monoclinic ordered BaSb0.5As0.5 in Cm by ML-r²SCAN+rVV10 -> ε″ (interband, 1.5 eV) 5.3
orthorhombic Cs1 F12 Fr1 Po1 Se1 in Pnn2, sulfur-for-fluorine substitution (S_F), defect formation energy minimized over growth conditions by ML-r²SCAN with HSE06 band edges (remark: further charges may be stable) -> formation energy at the VBM for charge state +1 1.3 eV
Sb2Te4C27Br24N3F12 in P-1 by ML-r²SCAN+rVV10 shifted to the HSE06 gap -> optical constant n at 589 nm 2.1
tetragonal H5 K3 Zn1 in I4/mcm by ML-r²SCAN shifted to the HSE06 gap -> estimated absorption onset relative to the band gap 0.16 eV